Estimated by a model fitted to DFT

formula	symmetry	system	method	remark	result
2H-MoS2	P63/mmc	Y on Mo's site next to a vacancy of S	estimated HSE06 hybrid DFT	-	E<sub>b</sub> for neutral pair from neutral constituents (isolated defects minus complex) 0.61 eV
hexagonal germanium dioxide	-	Si dopant on a Ge site paired with C in an interstitial position (Si<sub>Ge</sub>–C<sub>i</sub>)	ML-estimated HSE06 hybrid DFT	-	E<sub>b</sub> for Si<sub>Ge</sub><sup>0</sup> + C<sub>i</sub><sup>0</sup> -> (Si<sub>Ge</sub>-C<sub>i</sub>)<sup>0</sup> (isolated defects minus complex) 0.44 eV
monoclinic ZrO2	P21/c	Ga on Zr's site next to Li on Zr's site	ML-predicted HSE06 hybrid DFT	-	E<sub>b</sub> for Ga<sub>Zr</sub><sup>-</sup> + Li<sub>Zr</sub><sup>-</sup> -> (Ga<sub>Zr</sub>-Li<sub>Zr</sub>)<sup>2-</sup> (isolated defects minus complex) 0.67 eV
rutile titanium dioxide	P4<sub>2</sub>/mnm	Be in an interstitial position paired with N in an interstitial position (Be<sub>i</sub>–N<sub>i</sub>)	surrogate HSE06 hybrid DFT	-	E<sub>b</sub> for neutral pair from neutral constituents (isolated defects minus complex) 1.83 eV
monoclinic hafnium oxide	P2<sub>1</sub>/c	Lu dopant on a Hf site paired with C in an interstitial position (Lu<sub>Hf</sub>–C<sub>i</sub>)	ML-estimated HSE06 hybrid DFT	-	E<sub>b</sub> for Lu<sub>Hf</sub><sup>-</sup> + C<sub>i</sub><sup>0</sup> -> (Lu<sub>Hf</sub>-C<sub>i</sub>)<sup>-</sup> (isolated defects minus complex) 0.31 eV
HfSiO4	I41/amd	Re on Hf's site next to Ta on Si's site	surrogate HSE06 hybrid DFT	-	E<sub>b</sub> for Re<sub>Hf</sub><sup>0</sup> + Ta<sub>Si</sub><sup>+</sup> -> (Re<sub>Hf</sub>-Ta<sub>Si</sub>)<sup>+</sup> (isolated defects minus complex) 0.59 eV
2H-tungsten diselenide	-	Li dopant on a W site paired with a P dopant on a Se site (LiW–PSe)	estimated HSE06 hybrid DFT	-	E<sub>b</sub> for Li<sub>W</sub><sup>2-</sup> + P<sub>Se</sub><sup>-</sup> -> (Li<sub>W</sub>-P<sub>Se</sub>)<sup>3-</sup> (isolated defects minus complex) -0.52 eV
MgO	Fm-3m	As on Mg's site next to interstitial F	ML-predicted HSE06 hybrid DFT	shallow levels aren't counted	(+/0) thermodynamic transition level above the valence band edge 2.98 eV
Ge (germanium)	-	substitutional B dopant paired with a substitutional vanadium dopant	surrogate HSE06 hybrid DFT	-	E<sub>b</sub> for neutral pair from neutral constituents (isolated defects minus complex) 1.05 eV
C	Fd-3m	S on C's site next to interstitial Ni	ML-estimated HSE06 hybrid DFT	shallow levels aren't counted	(+/0) thermodynamic transition level above the valence band edge 2.85 eV
4H-silicon carbide	P6<sub>3</sub>mc	P dopant on a C site paired with a S dopant on a Si site (PC–SSi)	estimated HSE06 hybrid DFT	-	E<sub>b</sub> for P<sub>C</sub><sup>+</sup> + S<sub>Si</sub><sup>2+</sup> -> (P<sub>C</sub>-S<sub>Si</sub>)<sup>3+</sup> (isolated defects minus complex) -1 eV
beta-gallium oxide	C2/m	F dopant on an O site paired with a W dopant on a Ga site (FO–WGa)	surrogate HSE06 hybrid DFT	-	E<sub>b</sub> for Fermi level at the host's own trapped hole's level (isolated defects minus complex) -1.25 eV